| crystal | symmetry | theory | result |
|---|---|---|---|
| tetragonal Ga3Sn8As16Ir6 | P42/mmc, no. 131 | ML-r2SCAN | volume 21.6 Å³/atom |
| monoclinic NiVI6 | C2/m, no. 12 | ML-r2SCAN+U+rVV10 | spin polarisation of current 94 % |